Machine-learning estimates for real and hypothetical materials

an ML model of a dielectric-dependent hybrid with spin–orbit coupling run on AgNbO3/PbSnO3 interface on SrTiO3(001) (remark: this method failed a lab check) finished: barrier height for holes going from AgNbO3 to PbSnO3 = 0.34 eV
ML-r²SCAN+rVV10 run on tantalum scandium aluminum oxide glass (Sc/(Ta+Sc+Al) = 0.39, Al/(Ta+Sc+Al) = 0.19) (remark: a learned potential made the glass) finished: formation energy E_f = -3.35 eV atom⁻¹
ML-HSE06 hybrid DFT run on Fr2PbCl4 (francium lead chloride) (P4/mmm) finished: estimated bandgap = 3.70 eV
ML-r²SCAN+rVV10 run on InSe(0001) [P63/mmc]/Ag2O(100) interface (remark: this method failed a lab check) finished: work of separation per unit area = 0.60 J m-2
ML-r2SCAN meta-GGA run on KW2AtO8 (C2/m) finished: average electron effective mass = 1.28 m_0
ML-r²SCAN and HSE06 run on CuNi2Cl3O14 (Pa-3) finished: static dielectric constant = 6.8
ML-r2SCAN meta-GGA run on Pb4HfSn2TeO13 (P21) finished: K0 = 132 GPa
ML-r2SCAN meta-GGA run on LiK2Sc(PO4)2 (P-3m1), (0001) slab, from the bulk band edges finished: ionisation energy = 5.93 eV
ML-r²SCAN with HSE06's shift run on zinc germanium tungsten oxide glass (Ge/(Zn+Ge+W) = 0.19, W/(Zn+Ge+W) = 0.09) (remark: a learned potential made the glass; this method failed a lab check) finished: estimated Tauc gap = 3.32 eV
ML-r2SCAN meta-GGA run on Y3Co2In (P4/mmm), (001) surface finished: electron work function = 3.84 eV
ML-HSE06 with spin–orbit coupling run on In0.3125Al0.125Ga0.5625P0.4375Sb0.5625/MgTe0.4375S0.5625 interface on InP(110) (remark: this method failed a lab check) finished: barrier height for holes going from In0.3125Al0.125Ga0.5625P0.4375Sb0.5625 to MgS0.5625Te0.4375 = 1.41 eV
ML-r2SCAN meta-GGA run on amorphous SiO2/HfO2 with a mixed-oxide dipole layer (75% Tl, 25% Ga) (remark: a learned potential made the glass; this method failed a lab check; the HfO2 is largely crystalline) finished: change in threshold voltage = -1.036 V
ML-HSE06 hybrid DFT run on Sn4O7 (tin oxide) (P2/m) finished: electronic part of the relative permittivity (εel) = 4.58
ML-r²SCAN+rVV10 run on CuCrP2S6 (P21/c), (100) slab finished: ionisation energy = 6.12 eV
ML-r²SCAN+rVV10 with HSE06 band edges run on hexagonal C(0001)/Na2O(111) interface (remark: this method failed a lab check) finished: electron injection barrier = 2.77 eV
ML-r2SCAN meta-GGA run on Mn3GeC (I4/mcm) finished: G = 86 GPa
ML-HSE06 with spin–orbit coupling run on In0.4375Ga0.5625As0.9375Sb0.0625/Mg0.5Cd0.5S interface on GaAs(110) (remark: this method failed a lab check) finished: barrier height for electrons going from In0.4375Ga0.5625As0.9375Sb0.0625 to Cd0.5Mg0.5S = 0.26 eV
ML-r²SCAN+D3 run on S-Ga-Si glass (14 at.% Ga and 9 at.% Si, balance S) (remark: a learned potential made the glass) finished: energy of formation = -0.32 eV atom⁻¹
ML-r²SCAN+rVV10 run on CsRbCdI4 (cesium rubidium cadmium iodide) (P21/m) finished: enthalpy of formation = -1.32 eV atom⁻¹
ML-r2SCAN meta-GGA run on LaYAl2SO5 (P1) finished: static dielectric constant = 20.7
ML-r²SCAN with HSE06's shift run on silicon germanium gallium oxide glass (Ge/(Si+Ge+Ga) = 0.3, Ga/(Si+Ge+Ga) = 0.05) (remark: a learned potential made the glass; this method failed a lab check) finished: estimated Tauc gap = 5.72 eV
ML-r²SCAN+rVV10 run on In(101)/fluorite-structured SrF2(110) (remark: this method failed a lab check) finished: interface separation energy = 0.38 J m-2
ML-r²SCAN with HSE06 band edges run on ZnGeP2 (I-42d), P on Zn's site (remark: further charges may be stable) finished: E(+/0) - E_VBM = 1.14 eV
ML-HSE06 hybrid DFT run on ZnScSe5·2H2O (Imma) finished: electronic part of the relative permittivity (εel) = 5.15
ML-DD-r²SCANH run on Na2Mo2O7 (sodium molybdenum oxide) (Pnma) finished: estimated bandgap = 6.06 eV
ML-r²SCAN with HSE06 band edges run on Ni2In3/AlGaN2(000-1) interface (remark: this method failed a lab check) finished: electron injection barrier = 2.62 eV
ML-r2SCAN meta-GGA run on intermetallic Zr2NiAl (F-43m) finished: G = 37.3 GPa
ML-r2SCAN meta-GGA run on Mn2AuP2Mo (C2/m), (001) slab finished: surface energy σ = 0.99 J m-2
ML-HSE06 hybrid DFT run on LaYGa2O6 (lanthanum yttrium gallium oxide) (C2/c), (11-1) slab, from the bulk band edges finished: ionisation energy = 7.10 eV
ML-r²SCAN+rVV10 on a learned potential's paths run on ZnBe2Se3 (zinc beryllium selenide) (P63cm), migration of the Se vacancy, ion charge: -2, path: the easiest finished: activation barrier for hopping = 1.65 eV
ML-r2SCAN meta-GGA run on Ca2HfO4 (P42/ncm), (001) surface finished: ionisation energy = 4.86 eV
ML-r2SCAN meta-GGA run on Au (Fm-3m), single antimony impurity atom finished: heat of solution with respect to the pure elemental solute = 0.60 eV